Estimates, from a fitted model

Columns: ML-estimated thermal conductivity [W/mK]; ML-estimated shear modulus [GPa]; ML-estimated Debye temperature [K]; ML-estimated average atomic volume [Å³]
BiBr₂SeZn, 0.60 12.4 160 28.6
Tl₂GeAs₂S₆, 0.67 12.1 180 25.3
Au5S5Br, 0.90 11.5 140 22.5
Zn0.84Be0.04Mg0.12Se0.96S0.04, 3.48 27.3 270 22.7
Nd(AlO2)3, 4.52 95 650 10.74
CaFe₀.₀₁Mg₀.₉₉C₂O₆, 5.6 47.2 580 10.58
NbSc₂Te₄, 1.32 30.2 220 26.4
Mg₂Ge₀.₁₆Si₀.₈₄, 4.27 47.6 560 21.4